# Values estimated by a neural network for possibly hypothetical materials (not first-principles results)

A neutral oxygen vacancy defect (Vac_O) in O6 Ru1 Zr2 [P21/c] (μ_O at the O-rich limit) was studied in ML-DFT-PBEsol, where its formation energy equals 3.9 eV.

Within ML-DFT (r2SCAN), a neutral nitrogen vacancy defect (Vac_N) in Ag1 Ca8 N4 [I4/m] (μ_N at the N-rich limit) is found to have a formation energy of 2.1 eV.

Within ML-DFT (r2SCAN), a neutral copper vacancy defect (Vac_Cu) in Cu1 Ru2 Y1 [Fm-3m] (μ_Cu at the Cu-rich limit) is found to have a formation energy of 0.6 eV.

A neutral ruthenium vacancy defect (Vac_Ru) in Ru3 Sn1 [P4/mmm] (μ_Ru at the Ru-rich limit) was studied in ML-DFT (r2SCAN), where its formation energy equals 0.6 eV.